{"formula": "SrAlMg6", "sg": "P4/mmm", "case": "(111) surface", "xc": "ML-r2SCAN", "electron work function [eV]": 3.39}
{"formula": "Co2Ge4Pt5Au5", "sg": "P21/m", "case": "(001) surface", "xc": "ML-r2SCAN", "electron work function [eV]": 4.96}
{"formula": "Mg3Fe8P6Au4", "sg": "P-31m", "case": "(21-31) surface", "xc": "ML-r2SCAN", "electron work function [eV]": 4.39}
{"formula": "Ti7SiMo2N8", "sg": "P4/mmm", "case": "(112) surface", "xc": "ML-r2SCAN", "electron work function [eV]": 3.39}